crystal, symmetry, theory, mh* (DOS) [m0]
InMgMoO4, "Imma, orthorhombic", ML-r2SCAN+U, 7
LuAG (lutetium aluminum garnet), -, ML-r²SCAN, 7
CsCuO16V6, "P-1, triclinic", ML-r2SCAN+U, 9
Tl2U3O8(BrO3)4, P-1, ML-r²SCAN, 7
F4S2SrY2, "I4/mmm, tetragonal", ML-r²SCAN, 2.3
AlCaF6Na, "P4_2nm, tetragonal", ML-r²SCAN, 13
F11NbOSn3, "P1, triclinic", ML-r²SCAN, 5
AtFr2H, "P4/nmm, tetragonal", ML-r2SCAN+rVV10, 5
As4S10 (arsenic(V) sulfide), "P-1, triclinic", ML-r2SCAN+rVV10, 2.9
Ge32H32As2O2, P-1, ML-r2SCAN+rVV10, 2.6
CeLa2Rb2Se6, "C2/m, monoclinic", ML-r2SCAN+rVV10, 5
BiKLaLiO5, "C2, monoclinic", ML-r²SCAN, 7
C6H2Br2ClF, "P2_1/c, monoclinic", ML-r2SCAN+rVV10, 7
Mn3Ga2O8, C2/m, ML-r2SCAN+U, 5
Al4BaSe7, "Pmn2_1, orthorhombic", ML-r2SCAN+rVV10, 3.4
Lu2Mn5Bi6Br8O16, P2/m, ML-r2SCAN+rVV10, 5